The following values are all machine-learning estimates of the named functional's results, rather than calculations or measurements. Some random noise has been added.

With the estimated r2SCAN+rVV10 functional, the work of separation (relaxed, with the impurity staying on whichever surface gives the lower energy) for CuAu(101) deposited over Cr at 1/4 monolayer coverage on rock salt-type LiF(001) (remark: this method failed a lab check: a work of adhesion's change between two substrates) works out to about 0.8 J/m².
The work of adhesion (energy per area to part the interface into relaxed surfaces, leaving the impurity where the energy is lower) that estimated r2SCAN assigns to Pd(001) in contact with tugarinovite-type MoO2(-101) across an interface containing a sheet density of 7.4e14 S atoms per cm² (remark: not checked against measurements) is about 0.05 J/m2.
Applied to TaSi2(11-21) (C40 structure) covered first with 6.1e14 F atoms per square centimetre and then with CuAu(101) (remark: this method has passed no lab check, and failed one on pairs that react), estimated r2SCAN+rVV10 gives the relaxed work of adhesion as 1.3 J/m².
In this work, the impurity-modified work of separation for a layer of NiAl(110) on a substrate of γ-LiAlO2-type LiAlO2(100) with O at an areal density of 3.9 nm^-2 sandwiched between them (remark: not checked against measurements) at the estimated r2SCAN level is 0.2 J/m².
